Estimated by a model fitted to DFT

Q: What does ML-estimated r2SCAN+rVV10 give for Ce(111)/PdSi(011) (remark: this method has passed no lab check, and failed one on pairs that react)?
A: The work of separation is 3.2 J/m².

Q: What does ML-estimated r2SCAN+rVV10 give for Er(10-10) grown on LaZn(111)?
A: The work of separation is 2.2 J/m².